Output of a DFT surrogate for materials that may not exist:

* Ba2ScGeSe5 (110) (Cmc21): ML-r2SCAN+rVV10 surface energy 0.55 J/m^2
* Rh3Al2B2 (Cmmm), (010) surface: ML-r2SCAN surface energy 1.52 J/m^2
* Mn2BPb2C3O12 (001) (P-1): ML-r2SCAN surface energy 0.35 J/m^2
* Rb2PbS2 (rubidium lead sulfide) (P21/c), (100) face: ML-r2SCAN+rVV10 surface energy 0.25 J/m^2
* YPtGe (yttrium platinum germanide) (Pnma), (112) face: ML-r2SCAN surface energy 1.38 J/m^2
* NaAlV3O8 (sodium aluminum vanadium oxide) (R-3m), (0001) face: ML-r2SCAN+U surface energy 0.42 J/m^2
* Hf13Ge3 (hafnium germanide) (Fm-3), (110) face: ML-r2SCAN surface energy 1.89 J/m^2
* SrBeHF3 (210) (Pnma): ML-r2SCAN surface energy 0.49 J/m^2
* Ni2HgSnTe3Se (30-1) (Cm): ML-r2SCAN+rVV10 surface energy 0.49 J/m^2
* Nb-Zn compound NbZn2 (I4/mmm), (101) face: ML-r2SCAN+D3 surface energy 1.92 J/m^2
* Hf3Si4SbTe (130) (Cmcm): ML-r2SCAN surface energy 0.98 J/m^2
* C18H12 (P21/c), (11-1) surface: ML-r2SCAN+rVV10 surface energy 0.14 J/m^2